Machine-learning estimates, not calculations

Compound, Space group, System, Method, Remark, Result
HfO2, P21/c, "B migration by the interstitial mechanism, monoclinic, charge -1", ML-predicted HSE06, -, hopping barrier for long-range diffusion 1.71 eV
4H-SiC, P63mc, single Be atom replacing C paired with one F atom in place of a host C atom at nearest-neighbour distance, ML-estimated HSE06, shallow levels aren't counted, (+1/0) level measured from the valence band maximum 1.75 eV